Al₄Ti₃C₆ [R3̄m, no. 166], neutral vacant Ti site, Ti-rich by ML-r²SCAN -> E_form 6.82 eV
Ga₂BaBr₆ [R3, no. 146], neutral vacant Ba site, Ba-rich by ML-r2SCAN+rVV10 -> E_form 8.54 eV
Ga₂BeO₄ [I4̄2d, no. 122], neutral vacant O site, O-rich by ML-r²SCAN -> E_form 4.81 eV
Cu₂Ga₃Cd₆Li₃SrSe₁₄ [P3, no. 143], neutral vacant Li site, Li-rich by ML-r²SCAN -> E_form 2.19 eV
Cu₄Sc₂Si₅ [Ibam, no. 72], neutral vacant Si site, Si-rich by ML-r²SCAN -> E_form 0.55 eV
Hf₈ThNd₇O₂₄ [Pmm2, no. 25], neutral vacant O site, O-rich by ML-r²SCAN -> E_form 6.31 eV
ZnCa₂O₃ [Immm, no. 71], neutral vacant Zn site, Zn-rich by ML-r²SCAN -> E_form 4.50 eV
indium suboxide [Cccm, no. 66], neutral vacant O site, O-rich by ML-r²SCAN -> E_form 3.51 eV
Pt₁₇Pd₆Os₆Sc₂ [C2/c, no. 15], neutral vacant Os site, Os-rich by ML-r²SCAN -> E_form 0.69 eV
Ta₂Cs₃S₁₁ [P2₁/c, no. 14], neutral vacant S site, S-rich by ML-r2SCAN+rVV10 -> E_form 0.44 eV
Na3SrMnN3 [R-3], neutral N vacancy, N-rich by ML-r²SCAN -> E_form 2.06 eV
SiPtSn [F-43m], neutral Pt vacancy, Pt-rich by ML-r²SCAN -> E_form 2.20 eV